Machine-learning estimates, not calculations

rutile TiO2 (space group P42/mnm), nearest-neighbor pair of Li at a Ti site and F at an O site by ML-estimated HSE06 (remark: shallow levels aren't counted) => transition level for +1/0 relative to the VBM 0.34 eV
θ-Al2O3, silicon at an oxygen site beside substitutional magnesium on the aluminum sublattice by estimated HSE06 => fixed-charge binding energy for Mg_Al(-1) + Si_O(+2) → Mg_Al–Si_O(+1) 1.58 eV
wurtzite ZnO, Sc on the Zn sublattice paired with N substituting for O at nearest-neighbour distance by ML-estimated HSE06 => complex binding energy with E_F at the valence band's top -1.41 eV
bixbyite In2O3 (space group Ia-3), F_i interstitial paired with a Mn_i interstitial by estimated HSE06 (remark: shallow levels aren't counted) => +2/+1 ionization level above the VBM 1.59 eV
4H-SiC (space group P63mc), 1NN complex of the C monovacancy with a single Co atom replacing C by surrogate HSE06 (remark: shallow levels aren't counted) => energy of the +3/+2 transition below the conduction band bottom 2.86 eV
wurtzite AlN, complex of a Mn atom occupying an Al site and interstitial N by surrogate HSE06 => pair binding energy (Mn_Al(0) + N_i(0) → Mn_Al–N_i(0)) 1.7 eV
HfZrO4 (space group Pc), nearest-neighbour configuration of Sr on the Hf sublattice and one Ge atom in place of a host Zr atom, an ordered alloy by ML-estimated HSE06 => binding energy of the 0 complex 1.02 eV
SiGe (space group F-43m), +3 state of Br_int, ordered zinc-blende by ML-r2SCAN => long-range migration barrier 1.91 eV